These calculated values have been blurred a little, so none is exact

approximate HSE06 gives the Ge-on-La substitution immediately neighbouring the V_La defect in A-La2O3 (remark: the host may rearrange around Ge_La–v_La(-4); Ge_La–v_La(-4) may not be converged; Ge_La–v_La can rearrange into a lower defect) a charge-conserving binding energy for Ge_La(-1) + v_La(-3) → Ge_La–v_La(-4) of -0.37 eV.
approximate HSE06 gives Sb substituting for Si with an extra C atom between lattice sites as its nearest neighbour in diamond cubic Si (space group Fd-3m) a binding energy (positive if they attract) (Sb_Si(+1) + C_i(-1) → Sb_Si–C_i(0)) of 0.89 eV.
approximate HSE06 predicts that Be on Ga's site next to In on Ga's site in β-Ga2O3 has a pair binding energy for a Fermi level at mid-gap of 0.39 eV.
approximate HSE06 gives carbon on the arsenic site paired with copper at a gallium site in zinc-blende GaAs (space group F-43m) (remark: C_As–Cu_Ga(0) may not be converged) a binding energy for all-neutral constituents of -0.57 eV.
approximate HSE06 predicts that Mg on Zr's site next to Ti on Zr's site in baddeleyite (ZrO2) has a binding energy for all-neutral constituents of 0.49 eV.
approximate HSE06 gives a complex of Se substituting for P and a single P vacancy at nearest-neighbour separation in ZB InP an energy gain upon Se_P(+1) + v_P(+1) → Se_P–v_P(+2) of 0.21 eV.
approximate HSE06 predicts that a Sr atom occupying a Hf site paired with a F_i interstitial in monoclinic HfO2 (remark: Sr_Hf–F_i(0) can rearrange into a lower defect; the host may rearrange around Sr_Hf–F_i(0); Sr_Hf–F_i can rearrange into a lower defect; the host may rearrange around Sr_Hf(0); the host may rearrange around F_i(0); F_i can rearrange into a lower defect) has a binding energy (positive if they attract) (Sr_Hf(0) + F_i(0) → Sr_Hf–F_i(0)) of 1.45 eV.